These calculated values have been blurred a little, so none is exact

According to approximate HSE06, a zirconium atom occupying an aluminum site beside substitutional carbon on the nitrogen sublattice in wurtzite AlN (remark: at or just beyond a band edge in HSE06) has a -1/-2 ionization level above the VBM of 6.02 eV.

At the approximate HSE06 level, the 1NN complex of the Si monovacancy with O substituting for N in β-Si3N4 (remark: the host may rearrange around O_N–v_Si(0); the host may rearrange around O_N–v_Si(-1); O_N–v_Si can rearrange into a lower defect) shows a location of ε(0/-1) above the valence band edge of 1.1 eV.

At the approximate HSE06 level, substitutional Zn on the Al site adjacent to Ti occupying one Al site in alpha-Al2O3 [R-3c] shows a +2/+1 level relative to the VBM of 0.19 eV.

At the approximate HSE06 level, a complex of substitutional Sn on the Ga sublattice and a F_i interstitial in wurtzite GaN (remark: F_i can rearrange into a lower defect) shows a binding energy in the neutral charge state of 3.23 eV.